formula, space group, functional, remark, result
BaTiO3/NaSbO3 heterojunction on KNbO3(001), -, an ML model of a dielectric-dependent hybrid + SOC, this method failed a lab check, hole barrier from the first layer into the second 0.83 eV
BiInTa2O8, P-1, ML-HSE06 hybrid DFT, -, estimated band gap 4.48 eV
Ga4AsP3, Amm2, "ML-HSE06 with spin-orbit coupling where it matters, averaged at 300 K, over all directions", -, mean hole mass in HSE06 0.40 mₑ
K2BaBe2H8, Pm, ML-HSE06 hybrid DFT, -, estimated band gap 5.29 eV